# ML estimates for possibly hypothetical materials

amorphous Zr50Bi43Ge7 oxide by ML-r2SCAN with HSE06's shift (remark: a learned potential made the glass; this method failed a lab check) → predicted Tauc-plot optical bandgap 3.73 eV
a-Se0.56As0.23B0.21 by ML-r2SCAN with HSE06's shift (remark: a learned potential made the glass; this method failed a lab check) → predicted Tauc-plot optical bandgap 1.94 eV
amorphous P47Y33K20 oxynitride with 34% N by ML-r2SCAN with HSE06's shift (remark: a learned potential made the glass; this method failed a lab check) → predicted Tauc-plot optical bandgap 4.72 eV
amorphous silicon aluminum yttrium oxynitride (Si0.67Al0.26Y0.07O1.035N0.533) by ML-r2SCAN with HSE06's shift (remark: a learned potential made the glass; this method failed a lab check) → predicted Tauc-plot optical bandgap 5.20 eV
a-Ti0.6Hf0.22La0.18Ox by ML-r2SCAN with HSE06's shift (remark: a learned potential made the glass; this method failed a lab check) → predicted Tauc-plot optical bandgap 4.25 eV
a-YAlOx (Y:Al = 55:45) by ML-r2SCAN with HSE06's shift (remark: a learned potential made the glass; this method failed a lab check) → predicted Tauc-plot optical bandgap 5.59 eV
Ba0.68As0.32 metallic glass by ML-r2SCAN with HSE06's shift (remark: a learned potential made the glass; this method failed a lab check) → predicted Tauc-plot optical bandgap 1.79 eV
a-Si0.84Ge0.13Al0.03Ox by ML-r2SCAN with HSE06's shift (remark: a learned potential made the glass; this method failed a lab check) → predicted Tauc-plot optical bandgap 6.31 eV
a-Mg0.51Ca0.29Zr0.16Ge0.04Ox by ML-r2SCAN with HSE06's shift (remark: a learned potential made the glass; this method failed a lab check) → predicted Tauc-plot optical bandgap 4.91 eV
a-Ti0.74Mg0.16Zr0.1Ox by ML-r2SCAN with HSE06's shift (remark: a learned potential made the glass; this method failed a lab check) → predicted Tauc-plot optical bandgap 4.12 eV
a-Zr0.57B0.27Sr0.16Ox by ML-r2SCAN with HSE06's shift (remark: a learned potential made the glass; this method failed a lab check) → predicted Tauc-plot optical bandgap 5.33 eV
a-Te0.47Ge0.26Se0.21S0.06 by ML-r2SCAN with HSE06's shift (remark: a learned potential made the glass; this method failed a lab check) → predicted Tauc-plot optical bandgap 0.84 eV
a-Se0.59Te0.28Sb0.13 by ML-r2SCAN with HSE06's shift (remark: a learned potential made the glass; this method failed a lab check) → predicted Tauc-plot optical bandgap 0.92 eV
a-Se0.46As0.3Sn0.24 by ML-r2SCAN with HSE06's shift (remark: a learned potential made the glass; this method failed a lab check) → predicted Tauc-plot optical bandgap 0.90 eV
amorphous Hf89Ti7La4 oxide by ML-r2SCAN with HSE06's shift (remark: a learned potential made the glass; this method failed a lab check) → predicted Tauc-plot optical bandgap 4.55 eV
a-In0.39Se0.38Ge0.15Pb0.08 by ML-r2SCAN with HSE06's shift (remark: a learned potential made the glass; this method failed a lab check) → predicted Tauc-plot optical bandgap 0.52 eV
a-Se0.45Ge0.35Si0.2 by ML-r2SCAN with HSE06's shift (remark: a learned potential made the glass; this method failed a lab check) → predicted Tauc-plot optical bandgap 1.06 eV
amorphous silicon-arsenic-selenium (20 at.% Si, 20 at.% As and 60 at.% Se) by ML-r2SCAN with HSE06's shift (remark: a learned potential made the glass; this method failed a lab check) → predicted Tauc-plot optical bandgap 2.02 eV
a-Si0.85Al0.08Ga0.07Ox by ML-r2SCAN with HSE06's shift (remark: a learned potential made the glass; this method failed a lab check) → predicted Tauc-plot optical bandgap 6.38 eV
a-Si0.73Y0.25B0.02Ox by ML-r2SCAN with HSE06's shift (remark: a learned potential made the glass; this method failed a lab check) → predicted Tauc-plot optical bandgap 6.61 eV
a-Si0.48B0.32Y0.2Ox by ML-r2SCAN with HSE06's shift (remark: a learned potential made the glass; this method failed a lab check) → predicted Tauc-plot optical bandgap 6.74 eV
amorphous boron silicon aluminum oxynitride (B0.63Si0.31Al0.06O0.662N0.662) by ML-r2SCAN with HSE06's shift (remark: a learned potential made the glass; this method failed a lab check) → predicted Tauc-plot optical bandgap 4.88 eV
amorphous Hf67Zr19Al10Ti4 oxide by ML-r2SCAN with HSE06's shift (remark: a learned potential made the glass; this method failed a lab check) → predicted Tauc-plot optical bandgap 4.71 eV
a-Al0.47B0.44Si0.09Ox by ML-r2SCAN with HSE06's shift (remark: a learned potential made the glass; this method failed a lab check) → predicted Tauc-plot optical bandgap 6.73 eV